We used a machine-learned model to estimate what the named method would give for every value below; these are not calculations or measurements. Some random noise has been added.

The ML-estimated r2SCAN result for the impurity-modified work of separation of Mo(110) on V-ended cubic perovskite-type SrVO3(001) with 9.1e14 atoms/cm² of S where the two meet (remark: not checked against measurements) is 0.2 J/m².
The ML-estimated r2SCAN number for the separation energy per unit area (after relaxation, impurity kept on the side that minimizes the energy) of the Co(0001)/X1 oxyorthosilicate-type La2SiO5(100) interface with 9.5e14 atoms/cm² of H (remark: not checked against measurements) is 0.53 J/m2.
With the ML-estimated r2SCAN+rVV10 functional, the separation energy per unit area (after relaxation, impurity kept on the side that minimizes the energy) for an overlayer of In(101) on NbB(010) (CrB structure) with 4.4e14 atoms/cm² of N at the buried interface (remark: this method has passed no lab check, and failed one on pairs that react) works out to 1.41 J/m².
We consider TiN(001) bonded to La-ended X1 oxyorthosilicate-type La2SiO5(010) with 8.1 F atoms per square nanometre in between (remark: this method failed a lab check: a work of adhesion's change between two substrates), for which the ML-estimated r2SCAN+rVV10 relaxed work of separation is 1.8 J/m².
Checked the ML-estimated r2SCAN relaxed separation energy per unit area for VB(101) (CrB structure) coated with Cu(111), with 5.9e14 Cl atoms per square centimetre at the boundary (remark: not checked against measurements) and got 0.3 J/m2.
Modelling the Tl(0001)/NbB(111) (CrB structure) junction incorporating an amount of H equivalent to 1.12 ML (remark: this method has passed no lab check, and failed one on pairs that react) with ML-estimated r2SCAN+rVV10, one finds that the relaxed work of separation is 1.00 J/m2.
Checked the ML-estimated r2SCAN separation energy per unit area (after relaxation, impurity kept on the side that minimizes the energy) for the Ni(001)/YF3(111) (β-YF3 structure) interface with 8.4 H atoms per square nanometre (remark: not checked against measurements) and got 0.5 J/m2.
With exchange and correlation described by ML-estimated r2SCAN, the separation energy per unit area (after relaxation, impurity kept on the side that minimizes the energy) for Fe2P-type Pd2Si(10-11) covered first with a sheet density of 3.9e14 Zr atoms per cm² and then with Ir(001) (remark: not checked against measurements) is 3.0 J/m².
In this work, the film-substrate work of separation (including relaxation, with the impurity remaining on the surface where it is more stable) for the Co(0001)-on-fluorite-type ThO2(111) interface carrying F at 10.6 atoms per nm² (remark: this method failed a lab check: a work of adhesion's change between two substrates) at the ML-estimated r2SCAN+rVV10 level is about 1.15 J/m².
For the film-substrate work of separation (including relaxation, with the impurity remaining on the surface where it is more stable) for the TiN(001)/Ti-ended aluminium diboride-type TiB2(0001) stack with B at 0.59 monolayer coverage between the layers (remark: not checked against measurements), the ML-estimated r2SCAN value is 2.04 J/m2.
The entry for the interface between Ag(111) and HfSi(111) (FeB structure) containing a sheet density of 4.1e14 C atoms per cm² (remark: this method has passed no lab check, and failed one on pairs that react) records the ML-estimated r2SCAN+rVV10 relaxed work of separation (impurity left on the energetically preferred surface) as about 1.7 J/m².
